Neural-network predictions for known or invented materials

[ML-r²SCAN+rVV10] interface between Ba(110) and Ti2N(111) (remark: this method failed a lab check): work of separation = 1.31 J/m²
[ML-r²SCAN+rVV10] interface between Rh(111) and IrO2(100) (remark: this method failed a lab check): work of separation = 2.95 J/m²
[ML-r²SCAN+rVV10] interface between CuPd(110) and N-ended tungsten carbide-structured TaN(10−12) (remark: this method failed a lab check): work of separation = 2.15 J/m²
[ML-r²SCAN+rVV10] interface between Cu3Au(111) and diamond-structured C(111) (remark: this method failed a lab check): work of separation = 1.20 J/m²
[ML-r²SCAN+rVV10] interface between Al3Sc(111) and BaWO4(101) (remark: this method failed a lab check): work of separation = 0.57 J/m²
[ML-r²SCAN+rVV10] Ba(110) on VB(111) (CrB structure) (remark: this method failed a lab check): work of separation = 2.03 J/m²
[ML-r²SCAN+rVV10] interface between Bi(0001) and ScPO4(100) (remark: this method failed a lab check): work of separation = 0.30 J/m²
[ML-r²SCAN+rVV10] interface between Ga(010) and MgWO4(010) (remark: this method failed a lab check): work of separation = 0.47 J/m²
[ML-r²SCAN+rVV10] Fe(110) on MoSi2(001) (molybdenum disilicide structure) (remark: this method failed a lab check): work of separation = 4.28 J/m²
[ML-r²SCAN+rVV10] interface between Ca(001) and KTaO3(110) (remark: this method failed a lab check): work of separation = 1.64 J/m²
[ML-r²SCAN+rVV10] Cu3Au(111) on GaN(11−20) (wurtzite structure) (remark: this method failed a lab check): work of separation = 1.68 J/m²
[ML-r²SCAN+rVV10] interface between Au(001) and B-ended VB2(0001) (remark: this method failed a lab check): work of separation = 2.54 J/m²
[ML-r²SCAN+rVV10] interface between Rh(111) and N-ended tungsten carbide-structured TaN(0001) (remark: this method failed a lab check): work of separation = 3.37 J/m²
[ML-r²SCAN+rVV10] Al3Sc(111) on NbO(110) (niobium monoxide structure) (remark: this method failed a lab check): work of separation = 2.71 J/m²
[ML-r²SCAN+rVV10] interface between Rh(111) and Ni2Si(101) (remark: this method failed a lab check): work of separation = 4.51 J/m²
[ML-r²SCAN+rVV10] Al(001) on TiN(001) (rock salt structure) (remark: this method failed a lab check): work of separation = 1.39 J/m²
[ML-r²SCAN+rVV10] interface between AgMg(110) and BiOCl(001) (remark: this method failed a lab check): work of separation = 0.38 J/m²
[ML-r²SCAN+rVV10] interface between Pt3Sn(111) and CoSi(001) (remark: this method failed a lab check): work of separation = 3.24 J/m²
[ML-r²SCAN+rVV10] interface between Sr(111) and β-gallia-structured Ga2O3(100) (remark: this method failed a lab check): work of separation = 1.32 J/m²
[ML-r²SCAN+rVV10] interface between Ir(001) and N-ended MoN(11−20) (remark: this method failed a lab check): work of separation = 3.11 J/m²
[ML-r²SCAN+rVV10] interface between W(110) and GaPO4(01−12) (remark: this method failed a lab check): work of separation = 1.83 J/m²
[ML-r²SCAN+rVV10] interface between Na(110) and Mo-ended MoC(0001) (remark: this method failed a lab check): work of separation = 1.30 J/m²
[ML-r²SCAN+rVV10] CuZn(110) on Y2Si2O7(110) (thortveitite structure) (remark: this method failed a lab check): work of separation = 0.80 J/m²
[ML-r²SCAN+rVV10] interface between Tl(0001) and Hf-ended SrHfO3(101) (remark: this method failed a lab check): work of separation = 0.66 J/m²